Surrogate-model predictions for known or invented materials (not calculations)

tungsten nitride (W5N8) (P6_3/mmc) was studied in ML-r2SCAN meta-GGA, where its bulk elastic modulus equals 264 GPa.

Within ML-r2SCAN meta-GGA, UFe2SiC (P2_1/c) is found to have a bulk elastic modulus of 136 GPa.

BaNb6V4Sb3P2Ru (Pmmn) was studied in ML-r2SCAN meta-GGA, where its bulk elastic modulus equals 112 GPa.

magnesium bismuth aluminum oxide (Mg6Bi2Al12O27) (R3) was studied in ML-r2SCAN meta-GGA, where its bulk elastic modulus equals 191 GPa.

Within ML-r2SCAN meta-GGA, sodium chromium ruthenium oxide (NaCr3Ru4O12) (P-1) is found to have a bulk elastic modulus of 214 GPa.

ZnSi2Ag2RuO8 (C2/c) was studied in ML-r2SCAN meta-GGA, where its bulk elastic modulus equals 121 GPa.

Within ML-r2SCAN meta-GGA, silver titanium sulfide (AgTi4S8) (F-43m) is found to have a bulk elastic modulus of 64 GPa.

lanthanum platinum silicide (La2Pt3Si5) (Ibam) was studied in ML-r2SCAN meta-GGA, where its bulk elastic modulus equals 143 GPa.